At the ML-r²SCAN+SOC level, GaOsS in P2$_{1}$/c, No. 14 shows a r2SCAN gap with SOC of 0.52 eV. According to ML-r²SCAN+SOC, Zn16Sn4Te3Se7S10 in P21/c has a r2SCAN gap with SOC of 1.40 eV. At the ML-r²SCAN+SOC level, AgH$_{5}$N$_{2}$O$_{5}$Sn$_{2}$ in P2$_{1}$, No. 4 shows a r2SCAN gap with SOC of 1.87 eV. At the ML-r²SCAN+SOC level, N$_{3}$Rb$_{3}$Re in C2/m, No. 12 shows a r2SCAN gap with SOC of 1.64 eV. At the ML-r²SCAN+SOC level, AcAgF$_{4}$ in P2$_{1}$/c, No. 14 shows a r2SCAN gap with SOC of 2.84 eV. According to ML-r²SCAN+SOC, RbKCaCl4 in I4mm has a r2SCAN gap with SOC of 5.67 eV. According to ML-r²SCAN+SOC, Cd$_{2}$Cl$_{9}$K$_{3}$Mg in P$\bar{3}$m1, No. 164 has a r2SCAN gap with SOC of 3.53 eV. According to ML-r²SCAN+SOC, Sc2Ga3Ge3As3S7 in P3m1 has a r2SCAN gap with SOC of 0.58 eV. According to ML-r²SCAN+SOC, As$_{3}$Rb$_{5}$Si in Pnma, No. 62 has a r2SCAN gap with SOC of 1.05 eV. At the ML-r²SCAN+SOC level, Al$_{2}$CaTe$_{4}$ in Fddd, No. 70 shows a r2SCAN gap with SOC of 1.88 eV. According to ML-r²SCAN+SOC, LiPRa in P$\bar{6}$m2, No. 187 has a r2SCAN gap with SOC of 0.93 eV. At the ML-r²SCAN+SOC level, Lu$_{2}$Na$_{2}$O$_{7}$Y$_{2}$ in P2$_{1}$/c, No. 14 shows a r2SCAN gap with SOC of 4.22 eV.